Estimated by a model fitted to DFT

Task: estimate the surrogate r2SCAN+rVV10 result for HfGe2(021)/ScAl3(110).
Answer: work of separation W_sep 2.47 J m⁻²

Task: estimate the surrogate r2SCAN+rVV10 result for Pd3B(010)/ThN(100).
Answer: work of separation W_sep 2.83 J m⁻²

Q: What does surrogate r2SCAN+rVV10 give for Rb2Se(110)/NaBr(110)?
A: The work of separation W_sep is 0.52 J m⁻².

Q: What does surrogate r2SCAN+rVV10 give for R-3m Sb(0001) on P-3m1 Pr2O3(0001) (remark: this method failed a lab check: work of separation)?
A: The work of separation W_sep is 0.49 J m⁻².

Task: estimate the surrogate r2SCAN+rVV10 result for TiAl(101)/Sr(0001).
Answer: work of separation W_sep 1.71 J m⁻²

Task: estimate the surrogate r2SCAN+rVV10 result for TaO2(101)/Pt(111).
Answer: work of separation W_sep 4.15 J m⁻²

Q: What does surrogate r2SCAN+rVV10 give for Ba5Ta4O15(0001)/SrMg2As2(0001)?
A: The work of separation W_sep is 0.73 J m⁻².

Task: estimate the surrogate r2SCAN+rVV10 result for Fe(110)/HfB12(100).
Answer: work of separation W_sep 4.84 J m⁻²

Task: estimate the surrogate r2SCAN+rVV10 result for TiIr3(100)/Zr3Si(100).
Answer: work of separation W_sep 5.44 J m⁻²

Q: What does surrogate r2SCAN+rVV10 give for Hf(10-10)/ScTe(10-13)?
A: The work of separation W_sep is 2.26 J m⁻².

Task: estimate the surrogate r2SCAN+rVV10 result for P2O5(100)/SrZrN2(10-14).
Answer: work of separation W_sep 0.63 J m⁻²

Q: What does surrogate r2SCAN+rVV10 give for trigonal SiO2(10-10)/BaMg2Sb2(0001)?
A: The work of separation W_sep is 2.02 J m⁻².

Task: estimate the surrogate r2SCAN+rVV10 result for WSi2(101)/Th(111).
Answer: work of separation W_sep 3.39 J m⁻²

Q: What does surrogate r2SCAN+rVV10 give for TiAl3(001)/Ta2AlC(0001)?
A: The work of separation W_sep is 4.88 J m⁻².

Task: estimate the surrogate r2SCAN+rVV10 result for Tl(0001)/TlBr(100) (remark: this method failed a lab check: work of separation).
Answer: work of separation W_sep 0.34 J m⁻²

Task: estimate the surrogate r2SCAN+rVV10 result for V3Sb(110)/ZnAl2S4(100) (remark: this method failed a lab check: work of separation).
Answer: work of separation W_sep 3.27 J m⁻²